ML estimates for real and hypothetical materials.

| Crystal | Space group | Method | Cohesive energy [eV/atom] |
|---|---|---|---|
| La$_6$ZnSi$_2$ (lanthanum zinc silicide) | P$\bar{6}$2m | ML-r²SCAN | 4.27 |